These calculated values have been blurred a little, so none is exact.

Turning to the Al–F complex (Al_Si–F_O) in hafnon (hafnium orthosilicate) (remark: Al_Si–F_O(-2) has rearranged away from the named sites; the host may rearrange around Al_Si–F_O(-2)), the approximate PBE0 (0/2−) defect level above the top of the valence band amounts to about 6.8 eV.
Our approximate PBE0 estimate of the (+/0) defect level above the top of the valence band for the Li–W complex (Li_Zn–W_In) in IGZO (P2/m, monoclinic, an ordered alloy) is about 3.66 eV.
We consider the Si–Si complex (Si_Hf–Si_Hf) in ferroelectric orthorhombic hafnia, for which the approximate HSE06 (0/2−) defect level above the top of the valence band is 4.04 eV.
Question: For the N–vacancy complex (N_O–V_Zn) in zinc(II) oxide (remark: N_O–v_Zn(+3) can rearrange into a lower defect; N_O–v_Zn can rearrange into a lower defect), what is the (3+/+) defect level above the top of the valence band in approximate HSE06? Answer: 2.25 eV.
The table lists the approximate HSE06 (2−/3−) defect level above the top of the valence band for Li on Ga's site next to Zn on Ga's site in wurtzite GaN (P63mc) as 2.1 eV.
When the B–O complex (B_C–Oᵢ) in 4H-silicon carbide (P6₃mc, hexagonal) is treated with approximate HSE06, the (2+/+) defect level above the top of the valence band is about 0.6 eV.
We report the approximate PBE0 (+/0) defect level above the top of the valence band for the Mg–H complex (Mg_B–Hᵢ) in hexagonal boron nitride as about 0.62 eV.
Modelling the Ta–H complex (Ta_Mo–Hᵢ) in 2H-molybdenum disulphide (P6₃/mmc, hexagonal) with approximate HSE06, one finds that the (0/−) defect level above the top of the valence band is about 1.4 eV.
With the approximate r2SCAN functional, the (+/0) defect level above the top of the valence band for the P–vacancy complex (P_Si–V_C) in beta-silicon carbide works out to about 1.6 eV.
For the B–vacancy complex (B_Si–V_C) in 4H-silicon carbide, the approximate HSE06 (0/−) defect level above the top of the valence band is 2.09 eV.
The (2+/+) defect level above the top of the valence band obtained with approximate r2SCAN for Mg on B's site next to N on B's site in h-BN (P63/mmc) is about 0.03 eV.
Turning to the Ga–Ti complex (Ga_Si–Ti_Si) in 4H-silicon carbide (P6₃mc, hexagonal), the approximate HSE06 (0/−) defect level above the top of the valence band amounts to 0.0 eV.
For the Si–Si complex (Si_B–Si_B) in zinc-blende boron nitride, we find the approximate PBE0 (2+/+) defect level above the top of the valence band to be about 4.03 eV.
Estimated (−/2−) defect level above the top of the valence band for Ge on Si's site next to a vacancy of Si in beta-Si3N4 (P63/m) (remark: Ge_Si–v_Si can rearrange into a lower defect) (approximate HSE06): 1.91 eV.
For a system consisting of the C–Ti complex (C_O–Ti_Al) in sapphire (aluminum oxide) (remark: C_O–Ti_Al(+7) may not be converged; C_O–Ti_Al(+5) may not be converged; the host may rearrange around C_O–Ti_Al(+7)), the approximate HSE06 (7+/5+) defect level above the top of the valence band is 0.38 eV.
If you need the (+/0) defect level above the top of the valence band for C vacancy in C (Fd-3m), approximate HSE06 gives about 0.8 eV.
Our approximate HSE06 estimate of the (2+/0) defect level above the top of the valence band for the As–Sb complex (As_Ge–Sb_Ge) in rutile germania is 3.05 eV.
Within approximate r2SCAN, the (+/−) defect level above the top of the valence band for the F–Si complex (F_O–Si_Hf) in ordered Hf₀.₅Zr₀.₅O₂ (Pc, monoclinic, an ordered alloy) comes to 4.13 eV.
